Neural-network predictions for possibly hypothetical materials (not first-principles results).

[ML-r²SCAN+rVV10] monoclinic InMo6P6 (indium molybdenum phosphide) [C2/m, monoclinic]: formation energy from the elements = -0.5 eV atom⁻¹
[ML-r²SCAN] Hf2Ga3Fe3Cu [R3]: αV/3 at 300 K = 11 ppm/°C
[ML-r²SCAN+rVV10 with HSE06 band edges] WS2 monolayer contacted by Cu(100) (remark: this method failed a lab check): Ec − EF at the interface = 0.6 eV
[ML-r²SCAN with HSE06 band edges] As2Se3 [Pna21], Al on As's site (remark: further charges may be stable): charge-state transition level (0/-) referenced to the VBM = 1.8 eV
[ML-r²SCAN+rVV10] tetragonal SrPS2F [P4/nmm, tetragonal]: conduction-band effective mass = 0.24 m0
[ML-r²SCAN] Be12SiB6 [Cm]: bulk elastic modulus = 159 GPa
[ML-r²SCAN] tetragonal PdSn4In6MnSc6 [P4/m, tetragonal]: free-carrier plasma frequency = 3.0 eV
[ML-r²SCAN+rVV10 with HSE06 band edges] Cd(0001) in contact with rock salt-type KCl(001): Ec − EF at the interface = 2.8 eV